HgKNaS₂ (P2/c) / ML-r²SCAN+rVV10 / density of states effective mass for electrons: 0.69 m_e
In₃Y (P6₃/mmc) / ML-r2SCAN / transverse wave speed c_T: 1.83 km/s
Cl₆CoPuRb (C2) / ML-r²SCAN+U+rVV10 shifted to the HSE06 gap / photovoltaic efficiency limit of a 0.5 μm film from direct optical transitions: 0.6 %
Cs2Ti8Zn6O23 (P2) / ML-r2SCAN / hole Fröhlich coupling constant: 6.9
GeO₈V₃ (P1) / ML-PBEsol+U / maximum shear piezoelectric coefficient d: 9.4 pC/N
Ag₄BeS₇Si₂ (Cc) / ML-r2SCAN / index of refraction: 2.46
C₂H₆CdCl₂N₁₀ (P2₁/c) / ML-r²SCAN+rVV10 / hydrostatic pressure coefficient of the energy gap: -42 meV/GPa
Cl₂Co₃Ni₄O₁₀ (P1̄) / ML-r²SCAN+U / magnetic transition temperature (MFA): 265 K
K3CaNi2F9 (P-3m1) / ML-r²SCAN+U / spacing of the two lowest conduction bands in the spin channel of the CBM: 0.02 eV
BaSr4Mg (C2/c) / ML-r2SCAN / Young's modulus (Y): 15.0 GPa
LiZnAs (F-43m) / ML-r2SCAN / total infrared intensity: 929 km/mol
Ge₈NiPd₆RhSc₄ (P2₁/m) / ML-r2SCAN / elastic stiffness constant C13: 111 GPa
Al₃NiP₂Se₂ (P4̄m2), T = 300 K / ML-r2SCAN / phonon frequency below which 90% of the heat is carried: 173 cm⁻¹
Ca₄MgN₆Si₂ (Fddd), silicon-site vacancy (VSi), in the growth regime where the defect forms most readily / ML-r²SCAN with HSE06 band edges (remark: further charges may be stable) / ΔE_f(q = +2) with the Fermi energy at the VBM: 1.38 eV
BrCa₅O₁₂Sc₃ (P6₃/m) / ML-r²SCAN shifted to the HSE06 gap / photovoltaic efficiency limit of a 0.5 μm film from direct optical transitions: 0.0 %
NiRhScZn (F4̄3m) / ML-r2SCAN / DOS at E_F: 0.416 per eV per atom
C₁₀H₅Br₂NO₂ (P1̄) / ML-r²SCAN+rVV10 / cohesive energy per atom: 5.21 eV/atom
Fe5(SbO4)4 (P-1) / ML-r²SCAN+U / spacing of the two lowest conduction bands in the spin channel of the CBM: 0.28 eV
BHoPt₂SSe₃ (P1) / ML-r2SCAN / highest longitudinal piezoelectric charge constant d: 6.9 pC/N
Ga₂N₄Sr₃ (Immm) / ML-r2SCAN / cell volume per atom: 16.4 Å³/atom
Zn2Ge2AsPN2 (C2) / ML-r2SCAN / position of the strongest infrared absorption band: 559 cm⁻¹
Ba₆O₁₉S₂Sr₉Ti₃ (Imm2), neutral oxygen-site vacancy (VO) / ML-r²SCAN+rVV10 / total magnetic moment change ΔM upon vacancy formation: 0.004 μ_B
Cu₂LaSe₈Si₂Y (P1̄) / ML-r²SCAN with spin–orbit coupling / linear spin-splitting coefficient of the conduction band: 0.0000 eV Å
FK₃O₃Si (R3̄c) / ML-r2SCAN / total infrared intensity: 2847 km/mol
CaGeLa₂N (P4/mmm) / ML-r²SCAN+rVV10 / D(E_F): 0.442 per eV per atom
Ba₄Mo₃O₁₀ (P2₁/c), neutral oxygen-site vacancy (VO), at the O-rich extreme / ML-r2SCAN / net moment change: 0.02 μ_B
Au2ZrCu (Fm-3m) / ML-r2SCAN / formation enthalpy with spin-orbit coupling: -0.42 eV/atom
B₂HfO₆Sr (R3̄) / ML-r2SCAN / hole Fröhlich coupling constant: 6.1
Ca₂GeP₄Sn₃ (R3̄m) / ML-r2SCAN / cohesive energy per atom: 3.64 eV/atom
Ca₃CoO₆Y (R3̄c), T = 300 K / ML-r²SCAN+U / Γ_4ph as a percentage of Γ_total for heat-carrying phonons: 6.8
CuGe₂Ni (I4₁/acd) / ML-r2SCAN / imaginary part of the interband dielectric function at 0.5 eV: 73
Bi₁₁In₂Sn₂Y₃ (Pmm2) / ML-r²SCAN+rVV10 / Q_LSP (−ε′/ε″) at 633 nm: 0.36